Pnma SrIn2O4(001) on Ia-3 Lu2O3(110) was studied in ML-r2SCAN+rVV10 with HSE06 band edges, where its conduction offset (film less substrate) equals -2.28 eV.